Estimates, from a fitted model

For each compound: ML-estimated band gap [electronvolts]; ML-estimated formation enthalpy [eV/atom]; ML-estimated highest phonon frequency [cm⁻¹]
Ce0.15Tb3.85TiSe4O4 0.26 -2.9 560
Zn0.99Cd0.01SnAs2 0.66 -0.24 240
F18K3Pr4Rb3 9.0 -3.8 450
Zn0.99Mg0.01Cl2 6.3 -1.4 330
Y0.9Er0.1N 1.7 -1.9 440
CsSn0.6Pb0.4I3 1.3 -1.1 110
Cl5LiO16V 3.8 -0.44 1300
K4S6SbTb 2.5 -1.4 370
AlTe0.3Se0.7 2.2 -0.78 440
Rb2SnTe4Zn 1.2 -0.74 200
Cs1.99Rb0.01AgBiBr6 2.1 -1.3 180
Eu2MnOS6Zr2 1.5 -2.1 490
BaGa2Sn0.08Ge0.92S6 3.3 -1.2 440
BeCa2N2 2.2 -1.0 1100
AsCdOSm 1.7 -1.9 400
Ba2GaTe4Ag 1.2 -1.2 190
Ba2CdMg0.16B1.84O6 4.5 -2.8 1200
ZrTi0.6Pd0.4O4 2.4 -3.0 780
Sn0.1Ca0.9Se 3.0 -2.1 220
Li2O16Ti2W2Zn5 3.3 -2.3 840
Ga1.8Cu0.2S2.9 2.6 -0.9 410
Br4CoLiO12 3.1 -0.35 910
In8S0.81Te14.19 1.0 -0.36 250
ZrScAgS4 1.6 -1.6 370
B2Cl9Cs3 6.2 -1.7 820
Fe4O7Rb2 1.9 -1.8 750
CoCl0.6F1.4 4.7 -1.9 490
Br4Cu3Se2Zn 2.2 -0.60 220
La0.59Y0.41H3 2.2 -0.61 1600
MnSSe 1.7 -0.66 400
Rb2Cd0.94Mg0.06Se2O6 4.8 -1.5 790
NaEuVO4 2.2 -2.9 750